* GaP(001) covered by VPt<sub>3</sub>: ML-r²SCAN interfacial energy 0.55 J/m²